# ML estimates for materials that may not exist

ML-r2SCAN meta-GGA predicts that the (10-1) surface of Li2GeO3 (C2/m) has a specific surface energy of 0.88 J m-2.
ML-r2SCAN meta-GGA gives the Zn₄W₃TeO₁₆ (221̄) surface (C2) a specific surface energy of 0.78 J m-2.